Estimated by a model fitted to DFT

{"compound": "hafnon (hafnium silicate)", "system": "P(Si)–Zn(Si) center", "method": "ML-estimated DFT-HSE06", "pair binding energy for p-type limit, EF = Ev (positive if bound) [eV]": -0.24}
{"compound": "diamond-cubic Ge", "space_group": "Fd-3m", "system": "vacancy of Ge next to interstitial Cu", "method": "surrogate DFT-HSE06", "pair binding energy for EF = Ev + Eg/2 (positive if bound) [eV]": 1.35}
{"compound": "zirconium silicate", "space_group": "#141", "system": "As(Si)–Be(Si) center", "method": "ML-DFT-HSE06", "pair binding energy for As(Si) (q = +1) + Be(Si) (q = -2) ⇌ (As(Si)-Be(Si)) (q = -1) (positive if bound) [eV]": 0.68}
{"compound": "carbon", "space_group": "#227", "system": "defect pair of a native C interstitial and a vanadium interstitial defect", "method": "ML-predicted DFT-HSE06", "pair binding energy for n-type limit, EF = Ec (positive if bound) [eV]": 5.04}
{"compound": "antiferrodistortive strontium titanate", "system": "Ga(Sr)–Mn(i) center", "method": "ML-predicted DFT-HSE06", "pair binding energy for n-type limit, EF = Ec (positive if bound) [eV]": 0.72}
{"compound": "3C-silicon carbide", "space_group": "#216", "system": "defect pair of a Sc-on-Si substitution and a vanadium-on-C substitution", "method": "ML-DFT-HSE06", "pair binding energy for Sc(Si) (q = 0) + vanadium(C) (q = +2) ⇌ (Sc(Si)-vanadium(C)) (q = +2) (positive if bound) [eV]": 1.6}
{"compound": "gallium nitride", "system": "B(Ga)–B(Ga) center", "method": "ML-predicted DFT-HSE06", "pair binding energy for neutral defects (positive if bound) [eV]": -0.05}
{"compound": "cubic yttrium oxide", "system": "La(Y)–O(i) center", "method": "surrogate DFT-HSE06", "pair binding energy for La(Y) (q = 0) + O(i) (q = -2) ⇌ (La(Y)-O(i)) (q = -2) (positive if bound) [eV]": 0.15}
{"compound": "zinc-blende InP", "space_group": "F-43m", "system": "Nb on In's site next to Si on In's site", "method": "ML-estimated DFT-HSE06", "pair binding energy for n-type limit, EF = Ec (positive if bound) [eV]": 0.06}
{"compound": "zincblende Si0.5Ge0.5", "system": "defect pair of a C-on-Si substitution and a vanadium-on-Ge substitution, ordered alloy", "method": "ML-DFT-HSE06", "pair binding energy for C(Si) (q = 0) + vanadium(Ge) (q = +1) ⇌ (C(Si)-vanadium(Ge)) (q = +1) (positive if bound) [eV]": 0.05}
{"compound": "baddeleyite-type hafnium oxide", "system": "Ta(Hf)–Li(i) center", "method": "ML-DFT-HSE06", "pair binding energy for Ta(Hf) (q = -1) + Li(i) (q = +1) ⇌ (Ta(Hf)-Li(i)) (q = 0) (positive if bound) [eV]": 0.57}
{"compound": "h-boron nitride", "space_group": "#194", "system": "Be(B)–K(B) center", "method": "estimated DFT-HSE06", "pair binding energy for n-type limit, EF = Ec (positive if bound) [eV]": -1.52}
{"compound": "aluminum arsenide", "system": "K(Al)–V(As) center", "method": "ML-DFT-HSE06", "pair binding energy for K(Al) (q = 0) + V(As) (q = +3) ⇌ (K(Al)-V(As)) (q = +3) (positive if bound) [eV]": 2.24}
{"compound": "beta-silicon nitride", "system": "Ti(Si)–Ti(Si) center", "method": "ML-predicted DFT-HSE06", "pair binding energy for Ti(Si) (q = 0) + Ti(Si) (q = 0) ⇌ (Ti(Si)-Ti(Si)) (q = 0) (positive if bound) [eV]": 0.09}
{"compound": "aluminum nitride", "system": "H(i)–N(i) center", "method": "estimated DFT-HSE06", "pair binding energy for EF = Ev + Eg/2 (positive if bound) [eV]": 2.5}
{"compound": "silicon", "system": "V(Si)–Co(i) center", "method": "ML-predicted DFT-HSE06", "pair binding energy for neutral defects (positive if bound) [eV]": 2.11}
{"compound": "gallium arsenide", "system": "Sn(Ga)–Ta(Ga) center", "method": "ML-predicted DFT-HSE06", "pair binding energy for n-type limit, EF = Ec (positive if bound) [eV]": 0.09}
{"compound": "cubic indium oxide", "system": "Sr(In)–H(i) center", "method": "ML-estimated DFT-HSE06", "pair binding energy for Sr(In) (q = 0) + H(i) (q = +1) ⇌ (Sr(In)-H(i)) (q = +1) (positive if bound) [eV]": 0.44}
{"compound": "InGaZnO4", "space_group": "P2/m", "system": "Ge on Zn's site next to Sn on Zn's site, an ordered alloy", "method": "estimated DFT-HSE06", "pair binding energy for n-type limit, EF = Ec (positive if bound) [eV]": -0.26}
{"compound": "hexagonal lanthanum oxide", "space_group": "#164", "system": "Cl(O)–Co(i) center", "method": "ML-DFT-HSE06", "pair binding energy for Cl(O) (q = -1) + Co(i) (q = -1) ⇌ (Cl(O)-Co(i)) (q = -2) (positive if bound) [eV]": 0.49}
{"compound": "β-gallium oxide", "system": "Sn(Ga)–Cr(i) center", "method": "ML-predicted DFT-HSE06", "pair binding energy for Sn(Ga) (q = +1) + Cr(i) (q = +3) ⇌ (Sn(Ga)-Cr(i)) (q = +4) (positive if bound) [eV]": -1.24}
{"compound": "zinc oxide", "system": "H(i)–Zn(i) center", "method": "ML-predicted DFT-HSE06", "pair binding energy for p-type limit, EF = Ev (positive if bound) [eV]": -0.88}
{"compound": "rutile (titanium dioxide)", "system": "Ge(Ti)–La(Ti) center", "method": "ML-predicted DFT-HSE06", "pair binding energy for Ge(Ti) (q = 0) + La(Ti) (q = +1) ⇌ (Ge(Ti)-La(Ti)) (q = +1) (positive if bound) [eV]": 0.23}
{"compound": "sinoite (disilicon dinitride oxide)", "system": "Na(Si)–V(N) center", "method": "surrogate DFT-HSE06", "pair binding energy for neutral defects (positive if bound) [eV]": 5.69}